Properties predicted by machine learning:

Calculations on Ca2Ge2InAl3 (Cm) with ML-r²SCAN yield an estimated band gap Eg of 0.0 eV.

Calculations on MgCo10In4Ge5 (P4/m) with ML-r²SCAN yield an estimated band gap Eg of 0.0 eV.

Calculations on HfO4Sn (Cmmm) with ML-r2SCANh yield an estimated band gap Eg of 4.0 eV.

With ML-r²SCAN, we obtain for Cu14In28Mg3Ni3 (P-3) an estimated band gap Eg of 0.0 eV.